Source of all values: a machine-learned model estimating the named method's output, not calculations or measurements. Some random noise has been added.

For the neutral-pair binding energy (positive when the pair is more stable than its separate neutral parts) of Se substituting for Si next to a substitutional O atom in silicon, surrogate HSE06 yields 2.6 eV.
For a system consisting of the B interstitial attached to the Be4V complex in silicon, the surrogate HSE06 interstitial detachment energy (cost of moving the added interstitial far from the cluster, all species neutral) is 3.6 eV.
We report the surrogate HSE06 pair binding energy for the nearest-neighbour configuration of Sn on the Ge sublattice and one Br atom in place of a host Ge atom in germanium (remark: all defects neutral) as 0.9 eV.
Surrogate HSE06 predicts the neutral-interstitial binding energy for one Na atom in an interstitial position trapped by a vacancy decorated with three Ga on adjacent substitutional sites in germanium to be 2.2 eV.
Surrogate HSE06 predicts the binding energy (neutral pair relative to its separate neutral parts, positive if bound) for Re on a host lattice site and O at a site normally held by Si on neighbouring sites in silicon to be about 2.5 eV.
Going by surrogate HSE06, the vacancy-dopant cluster binding energy (amount by which the neutral cluster lies below all its isolated neutral parts) for a vacancy whose nearest neighbours include one As and one Sb in Si should be 3.51 eV.
As for interstitial Sc bound to a vacancy decorated with three Ge on adjacent substitutional sites in silicon, the sequential binding energy (energy with which the preformed neutral cluster holds one further neutral interstitial) with surrogate HSE06 comes out at 3.1 eV.
